Estimates for ideal, clean interfaces

## Pt(001) on B-ended ScB2(11−21) (aluminium diboride structure)
ML-predicted r2SCAN+rVV10 results
remark: this method has passed no lab check, and failed one on pairs that react
W_sep: 5.11 J/m2

## Pm-3m ZrRh3(110) on P63/mmc Co(10-10)
ML-predicted r2SCAN+rVV10 results
W_sep: 4.46 J/m2

## Pnma Co2Si(100) on P-6m2 MoP(10-10)
ML-predicted r2SCAN+rVV10 results
W_sep: 4.26 J/m2

## AlGaN2(100) [wurtzite (11-20)] grown on trigonal GeO2(10-10)
ML-predicted r2SCAN+rVV10 results
W_sep: 3.28 J/m2